Estimates for ideal, clean interfaces

| formula | method | remark | work of separation W_sep [J m-2] |
|---|---|---|---|
| LaCu2(10-10) [P6/mmm] deposited on Cu2CdSiTe4(110) [I-42m] | estimated r2SCAN+rVV10 | this method failed a lab check: work of separation | 2.03 |
| BiTaO4(010) [Pnna] deposited on Sr2PdO3(001) [Immm] | estimated r2SCAN+rVV10 | - | 0.47 |
| Nb5B6(010) [Cmmm] deposited on La2O3(0001) [P-3m1] | estimated r2SCAN+rVV10 | this method failed a lab check: work of separation | 2.23 |
| Na(110) on TiB(210) (FeB structure) | estimated r2SCAN+rVV10 | this method has passed no lab check, and failed one on pairs that react | 1.25 |
| NaI(100) [Fm-3m] deposited on Si2CN4(100) [Aea2] | estimated r2SCAN+rVV10 | - | 0.49 |
| LaVO4(010) [P2_1/c] deposited on RbSmO2(10-11) [R-3m] | estimated r2SCAN+rVV10 | - | 1.06 |
| PdGe(011) [Pnma] deposited on AgGaTe2(101) [I-42d] | estimated r2SCAN+rVV10 | this method failed a lab check: work of separation | 0.91 |
| ScNi2(111) [Fd-3m] deposited on RbNdO2(0001) [R-3m] | estimated r2SCAN+rVV10 | this method failed a lab check: work of separation | 0.6 |
| Rb2PtCl6(110) [Fm-3m] deposited on Cs2SnCl6(110) [Fm-3m] | estimated r2SCAN+rVV10 | - | 0.35 |
| PtSi(011) [Pnma] deposited on ZnWO4(110) [P2/c] | estimated r2SCAN+rVV10 | this method failed a lab check: work of separation | 2.26 |
| P6/mmm MgB2(10-11) on Pm-3n V3Si(100) | estimated r2SCAN+rVV10 | - | 3.43 |
| Pnma CoB(210) on Fd-3m MgIn2S4(100) | estimated r2SCAN+rVV10 | this method failed a lab check: work of separation | 1.28 |
| LaYO3(100) [Pnma] deposited on BaTiO3(100) [Amm2] | estimated r2SCAN+rVV10 | - | 1.73 |
| TiSi(210) [Pnma] deposited on ErSb(100) [Fm-3m] | estimated r2SCAN+rVV10 | - | 1.39 |
| Ni3N(11-21) [P6_322] deposited on VB(001) [Cmcm] | estimated r2SCAN+rVV10 | - | 4.91 |
| PaAs2(001) [P4/nmm] deposited on YAg(110) [Pm-3m] | estimated r2SCAN+rVV10 | - | 1.81 |
| Pt(001) on ZrSi2(001) (C49 structure) | estimated r2SCAN+rVV10 | this method has passed no lab check, and failed one on pairs that react | 4.89 |
| Pd(001) on Sr-ended SrHfO3(010) (orthorhombic perovskite structure) | estimated r2SCAN+rVV10 | this method failed a lab check: a work of adhesion's change between two substrates | 1.28 |
| Nb3Au(110) [Pm-3n] deposited on SiO2(001) [P4_12_12] | estimated r2SCAN+rVV10 | this method failed a lab check: work of separation | 2.82 |
| Pd7Se2(10-1) [P2_1/c] deposited on CaO(100) [Fm-3m] | estimated r2SCAN+rVV10 | this method failed a lab check: work of separation | 1 |
| SiC(110) [F-43m] deposited on RbO(011) [Immm] | estimated r2SCAN+rVV10 | - | 0.51 |
| YPt2(111) [Fd-3m] deposited on Pt(100) [Fm-3m] | estimated r2SCAN+rVV10 | - | 4.93 |
| CuAl(11-2) [C2/m] deposited on CoSn2(101) [I4/mcm] | estimated r2SCAN+rVV10 | - | 2.09 |
| PdTe(0001) [P6_3/mmc] deposited on Ti3AlC2(0001) [P6_3/mmc] | estimated r2SCAN+rVV10 | - | 3.79 |